These calculated values have been blurred a little, so none is exact.

Question: For Bi in place of As or P at the interface of In0.5Ga0.5As on InP(001) (1.43×10¹⁴ per cm²), what is the bulk-to-interface segregation energy ΔE_seg (In0.5Ga0.5As bulk reference) in approximate r²SCAN? Answer: about 0.0 eV.
For a system consisting of Fe migration by the interstitial mechanism in BeO (P63mc, wurtzite, charge 0, unpaired electrons: 2), the approximate r²SCAN migration energy for two-dimensional diffusion in the (0 0 1) plane is 0.19 eV.
The short answer is that the approximate r2SCAN+rVV10 with HSE06 band edges conduction band step from the substrate to the film for a hexagonal CaAgP(10-10)/cubic CdS(111)A junction is -0.1 eV.
Approximate HSE predicts the (0/1-) defect level above the top of the valence band for an Y_Zr center in zircon (ZrSiO4) to be 0.5 eV.
Approximate PBE0 | the Ta_Hf-C_O complex in baddeleyite-type HfO2 | binding energy of the complex (energy released on pairing) for (C_O-Ta_Hf)^••• from C_O^•• + Ta_Hf^• | 0.16 eV
Question: For TiN(001)/LiCl(001) (rock salt structure), what is the n-type Schottky barrier height in approximate r2SCAN+rVV10 with HSE06 band edges? Answer: about 2.51 eV.
Density functional theory with approximate r²SCAN puts the E_a for diffusion for vacancy-assisted diffusion of substitutional Ti on Ir sites in cubic Ir (Fm-3m, No. 225, fcc) at about 4.79 eV.
In the approximate r²SCAN description of Pb_Ge at the GaAs/Ge(001) heterointerface (0.78×10¹⁴ per cm²), the segregation energy relative to bulk germanium is about -0.26 eV.
According to approximate r2SCAN+rVV10, the ideal work of separation (W_sep) for the tetragonal Nb3B2(100)/tetragonal NbP(101) interface equals 4.78 J/m².
